Calculated results with some random noise added

α-Al2O3 (space group R-3c), Y on Al's site next to Zn on Al's site
functional: approximate HSE06
binding energy (positive if they attract) (Fermi level at the conduction band's bottom): -0.32 eV

monoclinic Ga2O3, C_O–Ca_Ga pair
functional: approximate HSE06
remark: the host may rearrange around C_O–Ca_Ga(+3); C_O–Ca_Ga(+3) may not be converged
binding energy (positive if they attract) (C_O(+4) + Ca_Ga(-1) → C_O–Ca_Ga(+3)): 1.51 eV

ZnO, V_Zn–V_Zn pair
functional: approximate HSE06
binding energy (positive if they attract) (v_Zn(-2) + v_Zn(-1) → v_Zn–v_Zn(-3)): -0.16 eV

wurtzite GaN (space group P63mc), Sc on Ga's site next to a vacancy of Ga
functional: approximate HSE06
remark: Sc_Ga–v_Ga can rearrange into a lower defect
binding energy (positive if they attract) (Sc_Ga(0) + v_Ga(0) → Sc_Ga–v_Ga(0)): -0.21 eV

α-quartz SiO2 (space group P3221), N on O's site next to S on O's site
functional: approximate HSE06
remark: the host may rearrange around N_O–S_O(+3); N_O–S_O(+3) may not be converged; S_O(+2) may not be converged; the host may rearrange around S_O(+2)
binding energy (positive if they attract) (N_O(+1) + S_O(+2) → N_O–S_O(+3)): 1.95 eV